Within ML-r2SCAN+rVV10 with HSE06 band edges, Nd2O3 (01-11) covered by Cs2P3 (111) (remark: 4f levels left out) is found to have a VBO (Cs2P3 relative to Nd2O3) of 2.74 eV.

Zr5Si3 on O-terminated diamond(110) was studied in ML-r2SCAN with HSE06 band edges (remark: this method failed a lab check), where its n-type barrier height equals 3.14 eV.

Within an ML model of a learned potential, non-crystalline AlMgOx (Al:Mg = 87:13) is found to have a density of 2.91 g/cc.

Within ML-r2SCAN meta-GGA, intermetallic Ca12Ta4Ga5Ni3 in Pc, #7 is found to have an estimated band gap Eg of 0.00 eV.

Within ML-HSE06 hybrid DFT, a (101)-oriented surface of magnesium tin silicide Mg4SnSi in P4/mmm, #123 (from the bulk band edges) is found to have an ionization energy of 3.30 eV.

the platinum phosphide PtP4 in Pmmn, #59 was studied in ML-r2SCAN meta-GGA, where its plasma frequency equals 2.75 eV.

Within ML-r2SCAN meta-GGA, the protactinium indium phosphide Pa2In9P in P-6m2, #187 is found to have an estimated band gap Eg of 0.00 eV.

Within ML-r2SCAN with HSE06's shift, amorphous Te76W16Hf6Si2 oxide (remark: a learned potential made the glass; this method failed a lab check) is found to have an estimated Tauc gap of 3.58 eV.

Cr3Ge5W2O20 in Pmn21, #31 was studied in ML-HSE06 hybrid DFT, where its high-frequency dielectric constant equals 4.69.

C15H16N2O6 in Pmna was studied in ML-HSE06 hybrid DFT, where its high-frequency dielectric constant equals 2.75.

the scandium zirconium arsenide ScZr2As in P42/n, #86 was studied in ML-r2SCAN meta-GGA, where its bulk elastic modulus equals 105 GPa.

Within an ML model of a learned potential, amorphous Si52Th48 oxynitride with 24% N is found to have a density of 4.58 g/cc.

NbAl3 on a CdTe (001) substrate was studied in ML-r2SCAN meta-GGA, where its areal energy density of the interface equals 1.25 J m-2.

non-crystalline Ge–As–Se (9 at.% Ge, 54 at.% As and 37 at.% Se) was studied in an ML model of a learned potential, where its density equals 4.33 g/cc.

the cobalt indium germanide Co3In2Ge2 in C2/m, #12 was studied in ML-r2SCAN meta-GGA, where its heat of formation equals 0.05 eV/atom.

Ag_{Zr} in zirconium tin oxide Zr3SnO8 in P-43m, #215 (in the growth limit that most favours this defect) was studied in ML-r2SCAN with HSE06 band edges (remark: further charges may be stable), where its defect formation enthalpy with the Fermi energy at midgap equals 1.51 eV.